TiNi3 in contact with AlGaSb2(001)
functional: ML-DFT-r2SCAN
interfacial energy γ: 0.99 J/m²